## NbPt2 on Ga2AsP(001)
ML-r²SCAN results
interface energy: 1.0 J/m2

## ErAu$_{2}$/zinc oxide (0001) stack
ML-r²SCAN results
interface energy: -2.2 J/m2

## BeAu/aluminum arsenide (001) stack
ML-r²SCAN results
interface energy: 0.8 J/m2

## ruthenium dioxide/silicon(100) stack, with interfacial Ga
ML-r²SCAN results
interface energy: -3.9 J/m2